compound	symmetry	case	method	remark	result
copper	-	dilute limit of Sn doping	ML-DFT (r2SCAN)	-	solution enthalpy referenced to the pure solute element 0.53 eV
SrPdCu2ZnSc3	P4/nmm	-	ML-hybrid DFT (HSE06)	-	estimated band-gap energy 0.00 eV
Sr6Al7O16F(102) slab	I-42d	-	ML-DFT (r2SCAN)	-	surface energy γ 1.33 J/m^2
KCd4Bi3S3I2O5	Amm2	at 300 K	ML-DFT (r2SCAN)	-	isotope-pure lattice thermal conductivity (LTC) 1.16 W m-1 K-1
HfSnO4	Pmn2_1	-	ML-DFT (r2SCAN)	-	electronic contribution to the dielectric constant from r2SCAN 4.22
MnS	F-43m	-	ML-r²SCAN, quasi-harmonic to first order	-	r2SCAN-calculated average linear thermal expansivity at T = 300 K 2.8 ppm/°C
K2Cd6Sn3	P-62m	-	ML-r²SCAN, quasi-harmonic to first order	-	r2SCAN-calculated average linear thermal expansivity at T = 300 K 23.3 ppm/°C
a-S61Si29Te10	-	-	ML-r²SCAN with HSE06's shift	a learned potential made the glass; this method failed a lab check	estimated Tauc gap energy ET 2.20 eV